Output of a DFT surrogate for real and hypothetical materials:

compound; space group; method; imaginary part of the interband dielectric function at 2 eV
YCu2In2; I4/mmm; ML-r2SCAN; 12.2
LaRh2Sn; R-3m; ML-r2SCAN; 18.5
Zr3Zn4Ge2; P1; ML-r2SCAN; 20.7
TbMo6Se8; P6_3/m; ML-r2SCAN; 10.5
EuOCl; P4/nmm; ML-r2SCAN; 0.657
Ni4Cu2Ge7; C2/m; ML-r2SCAN; 24.6
MgPt6Ge; P4/mmm; ML-r2SCAN; 35.9
HfCoSbAu3; P312; ML-r2SCAN; 25.4
LiGe4BiTe3Ir3; Cm; ML-r²SCAN+rVV10; 14.8
CaLa2TiP4; P2/m; ML-r2SCAN; 9.9
Ba2Al6InCo; R-3m; ML-r2SCAN; 26.4
La4HfTi6Ni9As17; P1; ML-r²SCAN+rVV10; 18.3
LuCo6Ge6; P6/mmm; ML-r2SCAN; 16.2
Cr3Pd7; C2/m; ML-r2SCAN; 19.6
BaCu2AlSe4; I222; ML-r²SCAN+rVV10; 1.12
Pd6CuBi2; P4_2/mnm; ML-r2SCAN; 18.8
Sr2VCuIn4; Amm2; ML-r2SCAN; 19.8
MgNb2; R-3m; ML-r2SCAN; 24.7
WNi2Pt5; I4/mmm; ML-r2SCAN; 35.9
Zr30Ni25Sn2W3; Immm; ML-r2SCAN; 19.3
Rb2MoBr6; Fm-3m; ML-r²SCAN+rVV10; 0.622
Y5Zn5Ga3Sn5Ir2; Cm; ML-r2SCAN; 23.0
ordered Sr0.25Ca0.75AlAs; I4/mmm; ML-r2SCAN; 8.3
Sn2MoIr6Pt6Au; P-1; ML-r2SCAN; 32.8
Ca3WC4; C2/m; ML-r2SCAN; 7.3
Y2SrAlC; P4/mmm; ML-r2SCAN; 11.0
Ca3FeC4; C2/m; ML-r2SCAN; 8.5
Hf2Ni3Sn2; R3m; ML-r2SCAN; 16.5
ZrPdAl3; I4mm; ML-r2SCAN; 24.0
Y3Rh2Si4; C2/m; ML-r2SCAN; 15.0
Ta4AlC2As; P-6m2; ML-r2SCAN; 17.4
ordered Ba0.4Sr0.4Ca0.2; P4/mmm; ML-r2SCAN; 5.42